Surrogate-model predictions

* V(100) on MgWO4(010): surrogate r2SCAN+rVV10 (remark: this method failed a lab check: work of separation) work of separation 1.93 J/m²
* NdTe(100) on MgPd(110): surrogate r2SCAN+rVV10 work of separation 1.32 J/m²